Throughout this document, values are a machine-learned model's estimates of what the named functional would produce, not calculations or measurements. Some random noise has been added.

Question: For SiGe, ordered as zinc blende (the real alloy is random) containing As substituting for Ge and Mg on the Si sublattice as nearest neighbours, what is the binding energy (separated minus paired, all defects neutral) in ML-predicted HSE06? Answer: 1.8 eV.
For reference, the ML-predicted HSE06 complex binding energy (sum of the two neutral formation energies minus that of the neutral pair) for a single Zn atom replacing Si and Sc at a site normally held by Si side by side in silicon is about 1.3 eV.
Next is germanium containing Zr at an interstitial site attached to the vacancy-dopant cluster In3V, where ML-predicted HSE06 puts the trap binding energy (last interstitial only, all species neutral, positive if trapped) at about 1.2 eV.
Note on W at a site normally held by Ge immediately neighbouring the Na_Si substitutional defect in SiGe (F-43m): neutral complex binding energy with ML-predicted HSE06 is 2.0 eV.
Applied to the Gd5Si3/Si(111) interface with an extra W atom between lattice sites (remark: an idealized interface), ML-predicted r2SCAN gives the dopant segregation energy (best interface site relative to the semiconductor interior, negative if the interface is preferred) as -3.4 eV.
For the trap binding energy (last interstitial only, all species neutral, positive if trapped) of the complex formed when the Mn_i defect joins a dopant-vacancy complex of composition Zn3V in Ge (Fd-3m), ML-predicted HSE06 yields about 1.6 eV.
Entry for Y(0001) on β-YF3-type YF3(010) with a sheet density of 8.1e14 N atoms per cm² between them (remark: this method failed a lab check: a work of adhesion's change between two substrates): ML-predicted r2SCAN+rVV10 relaxed work of separation (cost per unit area of detaching the film, with the impurity on the more favourable face) = 1.4 J/m2.
In this work, the interfacial segregation energy for interstitial S where Rh2Ge (Co2Si type) meets SiGe(001) (remark: an idealized interface) at the ML-predicted r2SCAN level is -2.15 eV.
The predicted binding energy (cost of moving the two defects far apart, all species neutral) for the Br_N substitutional defect immediately neighbouring the Li_Al substitutional defect in AlN (P63mc), using ML-predicted HSE06, is 6.16 eV.
The ML-predicted r2SCAN value of the dopant segregation energy (positive if the dopant prefers the semiconductor interior to every interface site) for Cl at an interstitial site where YGe meets Si(111) (remark: an idealized interface) is -4.45 eV.
The entry for an overlayer of Rh(111) on TiO2(101) (rutile structure) with 0.20 ML of Mg at the buried interface (remark: not checked against measurements) records the ML-predicted r2SCAN relaxed separation energy per unit area as about 1.10 J/m².
The work of separation that ML-predicted r2SCAN assigns to the Rh(111)/O-ended delafossite-type PtCoO2(0001) stack with Al at 0.43 monolayer coverage between the layers (remark: not checked against measurements) is 3.11 J/m².
Method: ML-predicted HSE06; property: neutral binding energy (referenced to the two isolated neutral defects, positive if pairing is favoured); structure: F substituting for O next to a vacancy left by a missing Si atom in zircon, ZrSiO4; value: 6.3 eV.
With exchange and correlation described by ML-predicted HSE06, the complex binding energy (sum of the two neutral formation energies minus that of the neutral pair) for a defect pair in Ge with a single Au interstitial next to the Cr_i defect is 0.62 eV.
Method: ML-predicted HSE06; property: defect binding energy (pair and separate parts all uncharged, positive means bound); structure: Sr substituting for Al next to a single vanadium interstitial in Al2O3 (R-3c); value: 6.2 eV.
Our ML-predicted HSE06 estimate of the neutral-interstitial binding energy for the B_i defect held at a dopant-vacancy complex of composition Se2V in silicon is about 3.6 eV.
